{"formula": "V2AlC(0001) [P6_3/mmc] on TlF(001) [Pbcm]", "xc": "ML-r²SCAN+rVV10 with HSE06 band edges", "remark": "this method failed a lab check", "E_c − E_F at the interface [eV]": 0.9}
{"formula": "Im-3m Ta(100) on R-3c RhF3(10-14)", "xc": "ML-r²SCAN+rVV10 with HSE06 band edges", "remark": "this method failed a lab check", "E_c − E_F at the interface [eV]": 1.3}
{"formula": "IrO2(100) [P4_2/mnm] on InP(100) [F-43m]", "xc": "ML-r²SCAN+rVV10 with HSE06 band edges", "remark": "this method failed a lab check", "E_c − E_F at the interface [eV]": 0.7}
{"formula": "ZrTe2(0001) [P-3m1] on AlAsO4(01-12) [P3_121]", "xc": "ML-r²SCAN+rVV10 with HSE06 band edges", "remark": "this method failed a lab check", "E_c − E_F at the interface [eV]": 1.8}
{"formula": "AuSn(0001) [P6_3/mmc] on HfS2(0001) [P-3m1]", "xc": "ML-r²SCAN+rVV10 with HSE06 band edges", "remark": "this method failed a lab check", "E_c − E_F at the interface [eV]": 0.3}
{"formula": "CuSe2(101) [Pnnm] on CaPtO3(001) [Cmcm]", "xc": "ML-r²SCAN+rVV10 with HSE06 band edges", "remark": "this method failed a lab check", "E_c − E_F at the interface [eV]": 1.9}
{"formula": "Pt(100) [Fm-3m] on Cu2ZnSnS4(100) [I-4]", "xc": "ML-r²SCAN+rVV10 with HSE06 band edges", "remark": "this method failed a lab check", "E_c − E_F at the interface [eV]": 0.7}
{"formula": "CuAl(001) [C2/m] on SnTe(111) [Fm-3m]", "xc": "ML-r²SCAN+rVV10 with HSE06 band edges", "remark": "this method failed a lab check", "E_c − E_F at the interface [eV]": 0.2}
{"formula": "W5Si3(101) [I4/mcm] on HfSiO4(100) [I4_1/amd]", "xc": "ML-r²SCAN+rVV10 with HSE06 band edges", "remark": "this method failed a lab check", "E_c − E_F at the interface [eV]": 2.5}
{"formula": "Ti5Al2C3(0001) [R-3m] on SnS(100) [Pnma]", "xc": "ML-r²SCAN+rVV10 with HSE06 band edges", "remark": "this method failed a lab check", "E_c − E_F at the interface [eV]": 0.3}
{"formula": "AuSn4(010) [Ccce] on Rb2S(111) [Fm-3m], coincidence cell 2", "xc": "ML-r²SCAN+rVV10 with HSE06 band edges", "remark": "this method failed a lab check", "E_c − E_F at the interface [eV]": 1.4}
{"formula": "AuSn(0001) [P6_3/mmc] on RbNdSe2(10-14) [R-3m], coincidence cell 2", "xc": "ML-r²SCAN+rVV10 with HSE06 band edges", "remark": "this method failed a lab check; 4f levels left out", "E_c − E_F at the interface [eV]": 0.9}
{"formula": "TaN(100) [Fm-3m] on GeO2(100) [P4_2/mnm]", "xc": "ML-r²SCAN+rVV10 with HSE06 band edges", "remark": "this method failed a lab check", "E_c − E_F at the interface [eV]": -0.1}
{"formula": "Mo2C(010) [Pbcn] on MgF2(110) [P4_2/mnm]", "xc": "ML-r²SCAN+rVV10 with HSE06 band edges", "remark": "this method failed a lab check", "E_c − E_F at the interface [eV]": 2.6}
{"formula": "PaAs(100) [Fm-3m] on ZrO2(001) [P4_2/nmc]", "xc": "ML-r²SCAN+rVV10 with HSE06 band edges", "remark": "this method failed a lab check", "E_c − E_F at the interface [eV]": 0.9}
{"formula": "TaNi3(010) [Pmmn] on Al2O3(0001) [R-3c]", "xc": "ML-r²SCAN+rVV10 with HSE06 band edges", "remark": "this method failed a lab check", "E_c − E_F at the interface [eV]": 4.0}